Output of a DFT surrogate for materials that may not exist:

1. Mg5P3O12Br (P6_3/m): ML-r2SCAN meta-GGA CBM effective mass 0.46 m₀
2. AlInCdSe4 (I-4): ML-r2SCAN meta-GGA CBM effective mass 0.193 m₀